## UPaSb2P2Se14 in Fddd, at 300 K
ML-r2SCAN+rVV10 results
isotopically pure lattice thermal conductivity: 0.70 W/(m K)

## orthorhombic perovskite gadolinium orthogallate, evaluated at temperature T = 300 K
ML-r2SCAN meta-GGA results
isotopically pure lattice thermal conductivity: 6.7 W/(m K)

## AgBSe₂ in Cc, evaluated at temperature T = 300 K
ML-r2SCAN meta-GGA results
isotopically pure lattice thermal conductivity: 0.59 W/(m K)

## TiCoSb (titanium cobalt antimonide) in F-43m, evaluated at temperature T = 300 K
ML-r2SCAN meta-GGA results
isotopically pure lattice thermal conductivity: 26.6 W/(m K)

## Sc₃AlTe₃O₃ in Ama2
ML-r2SCAN meta-GGA results
mean lattice thermal conductivity with one isotope of each element at 300 K by the Boltzmann equation in r2SCAN: 2.70 W/(m K)

## K₃Si₃₅Sb₉As₁₈ in Pbam
ML-r2SCAN meta-GGA results
mean lattice thermal conductivity with one isotope of each element at 300 K by the Boltzmann equation in r2SCAN: 3.3 W/(m K)

## Mg₄SeO₃ in Imm2, evaluated at temperature T = 300 K
ML-r2SCAN+rVV10 results
isotopically pure lattice thermal conductivity: 22.1 W/(m K)

## AgCrZrS₄ in P31c
ML-r2SCAN meta-GGA results
mean lattice thermal conductivity with one isotope of each element at 300 K by the Boltzmann equation in r2SCAN: 1.51 W/(m K)

## CsPt₂S₃ in R-3m
ML-r2SCAN meta-GGA results
mean lattice thermal conductivity with one isotope of each element at 300 K by the Boltzmann equation in r2SCAN: 3.01 W/(m K)

## ordered GaSb₀.₁₂₅As₀.₈₇₅ in C2, temperature: 300
ML-r2SCAN meta-GGA results
mean lattice thermal conductivity with one isotope of each element at 300 K by the Boltzmann equation in r2SCAN: 25.6 W/(m K)

## Sr₆ZrSe₈ in Fm-3m, evaluated at temperature T = 300 K
ML-r2SCAN+rVV10 results
isotopically pure lattice thermal conductivity: 3.6 W/(m K)

## MgLa₂SnO₆ in Ibca, temperature: 300
ML-r2SCAN meta-GGA results
mean lattice thermal conductivity with one isotope of each element at 300 K by the Boltzmann equation in r2SCAN: 3.12 W/(m K)

## sillenite Bi₁₂GeO₂₀, temperature: 300
ML-r2SCAN meta-GGA results
mean lattice thermal conductivity with one isotope of each element at 300 K by the Boltzmann equation in r2SCAN: 1.00 W/(m K)

## Ba₂ZnTeO₆ in Fm-3m, evaluated at temperature T = 300 K
ML-r2SCAN meta-GGA results
isotopically pure lattice thermal conductivity: 4.4 W/(m K)

## Ga7Si7BiSbS10 in C2/c, at 300 K
ML-r2SCAN+rVV10 results
isotopically pure lattice thermal conductivity: 6.8 W/(m K)

## Ca₃Ge₂S₂ in R-3m
ML-r2SCAN meta-GGA results
mean lattice thermal conductivity with one isotope of each element at 300 K by the Boltzmann equation in r2SCAN: 4.7 W/(m K)